{"formula": "HgWS2", "sg": "P-6m2, hexagonal", "case": "(10-11) face", "xc": "an ML model of the study of adsorption in HSE06+D4 (starting from r2SCAN's structures)", "adsorption energy of H by HSE06+D4 [eV]": -0.43}
{"formula": "Mg31ZrC48", "sg": "Cm, monoclinic", "case": "(51-2) face", "xc": "ML-r2SCAN", "ionization potential [eV]": 3.54}